Surrogate-model predictions

We ran surrogate r²SCAN+rVV10 on a film of sodium (110) on corundum-structured indium oxide (0001) (remark: this method failed a lab check: a work of adhesion's change between two substrates) and found that its W_sep is 1.67 J/m^2.
We ran surrogate r²SCAN+rVV10 on silver (110) (Fm-3m) deposited on Hf5Si3 (10-11) (P63/mcm) and found that its W_sep is 2.77 J/m^2.
When zirconium pentatelluride (010) (Cmcm) deposited on lanthanum oxyselenide (0001) (P-3m1) is calculated with surrogate r²SCAN+rVV10 (remark: this method failed a lab check: work of separation), the W_sep is 0.34 J/m^2.
When tungsten mononitride (10-12) (P-6m2) deposited on gallium phosphide (110) (F-43m) is calculated with surrogate r²SCAN+rVV10 (remark: this method failed a lab check: work of separation), the W_sep is 2.51 J/m^2.
We ran surrogate r²SCAN+rVV10 on indium(III) selenide (10-10) (P61) deposited on tin disulfide (0001) (P-3m1) and found that its W_sep is 0.18 J/m^2.
We ran surrogate r²SCAN+rVV10 on Co(0001) on NbC(110) (rock salt structure) (remark: this method has passed no lab check, and failed one on pairs that react) and found that its W_sep is 4.26 J/m^2.
We ran surrogate r²SCAN+rVV10 on CaGa2As2 (10-14) (R-3m) deposited on lithium nitride (11-20) (P6/mmm) and found that its W_sep is 1.43 J/m^2.
When I41/amd ScVO4(100) on P-3m1 AgScSe2(10-10) is calculated with surrogate r²SCAN+rVV10, the W_sep is 0.45 J/m^2.
When P63/mcm Y5Ge3(10-10) on C2/m Sr2Ru3O10(100) is calculated with surrogate r²SCAN+rVV10, the W_sep is 4.76 J/m^2.
When lanthanum copper oxysulfide (101) (P4/nmm) deposited on aluminum fluoride (0001) (R-3c) is calculated with surrogate r²SCAN+rVV10, the W_sep is 1.23 J/m^2.
We ran surrogate r²SCAN+rVV10 on potassium lutetium sulfide (10-14) (R-3m) deposited on zinc selenide (110) (F-43m) and found that its W_sep is 0.56 J/m^2.
We ran surrogate r²SCAN+rVV10 on zirconium diboride (0001) (P6/mmm) deposited on Co2FeAl (100) (Fm-3m) and found that its W_sep is 5.27 J/m^2.
When P63/mmc Os(0001) on P6/mmm MgB2(10-11) is calculated with surrogate r²SCAN+rVV10, the W_sep is 3.88 J/m^2.
We ran surrogate r²SCAN+rVV10 on AlGaAs2 (001) (P-4m2) [zincblende (100)] deposited on Cs2Se3 (010) (Cmc21) and found that its W_sep is 0.62 J/m^2.
When nickel subsulfide (01-12) (R32) deposited on Sr3As4 (010) (Fdd2) is calculated with surrogate r²SCAN+rVV10 (remark: this method failed a lab check: work of separation), the W_sep is 1.73 J/m^2.
We ran surrogate r²SCAN+rVV10 on Ba3In2O6 (001) (I4/mmm) deposited on magnesium germanium arsenide (001) (I-42d) and found that its W_sep is 1.23 J/m^2.
We ran surrogate r²SCAN+rVV10 on P213 PdGa(100) on Fm-3m PbSe(100) (remark: this method failed a lab check: work of separation) and found that its W_sep is 0.94 J/m^2.